Rough figures, taken from calculations and perturbed at random.

Result for rhodium in palladium at 900 K, approximate r2SCAN level, ΔG_seg (bulk → GB): about -0.2 eV.
Our approximate HSE06 + spin-orbit coupling estimate of the valence-band offset (MgSe0.8125Te0.1875 minus CdSe0.8125Te0.1875) for MgSe0.8125Te0.1875/CdSe0.8125Te0.1875 on GaSb(001) is -0.84 eV.
Density functional theory with approximate r²SCAN+rVV10 with HSE06 band edges puts the valence-band offset (ZnTe minus GaSb) for cubic GaSb(110) covered by zinc-blende ZnTe(110) at -0.5 eV.
As for Se substituting for Ge or Si at the Si/Si0.75Ge0.25(001) interface (0.83×10¹⁴ per cm²) (remark: the alloy is an ordered stand-in), the E_seg (relative to bulk Si0.75Ge0.25) with approximate r2SCAN comes out at about 0.0 eV.
If you need the conduction-band offset (ZnS minus BaO2H2) for β-BaO2H2(001) covered by cubic ZnS(111)A, approximate r²SCAN+rVV10 with HSE06 band edges gives about -0.7 eV.
The short answer is that the approximate HSE06 E(0/+1) - E_VBM for a Zn-on-Ga antisite next to a Ga-on-Zn antisite in monoclinic IGZO (InGaZnO4) (P2/m, an ordered alloy) is about 0.43 eV.
Checked the approximate PBE0 E_bind ((Zn_Al–Zn_Al)[-1] from Zn_Al[-1] + Zn_Al[0], energy cost of separating the pair) for a Zn substitutional on Al next to a Zn substitutional on Al in w-aluminum nitride and got 0.40 eV.
Density functional theory with approximate r2SCAN puts the GB segregation energy E_seg per defect for a (20-21) grain boundary in ruthenium doped interstitially with oxygen at position 1 at about -0.82 eV.
Modelling a N substitutional on O next to a F substitutional on O in orthorhombic hafnium oxide (HfO2) (Pca2_1) with approximate r2SCAN, one finds that the metastable E(+2/+3) - E_VBM is 0.4 eV.
Using approximate HSE06, we find that the energy barrier for three-dimensional migration for Pt hopping between interstitial positions in bixbyite indium oxide (Ia-3, 2+ charge state) (remark: r2SCAN's barrier changed by +0.32 eV from the smaller supercell to the larger, so it may not be converged in the cell's size) is 1.18 eV.
For In substituting for Si in plane 3 (site 1, 4 Si neighbors) at the a-Ti0.33Si0.67/Si interface, sample 2, approximate HSE06 + spin-orbit coupling gives the segregation energy ΔE_seg vs. bulk as -0.67 eV.
In this work, the work of separation for the cubic Co2MnSi(111)/orthorhombic AgCuS(100) interface (remark: this method failed a lab check: work of separation) at the approximate r²SCAN+rVV10 level is about 2.29 J/m2.
If you need the conduction-band offset (Al0.9375Ga0.0625As0.8125Sb0.1875 minus GaAs0.9375Sb0.0625) for GaAs0.9375Sb0.0625/Al0.9375Ga0.0625As0.8125Sb0.1875 on GaAs(001), approximate HSE06 + spin-orbit coupling gives -0.01 eV.
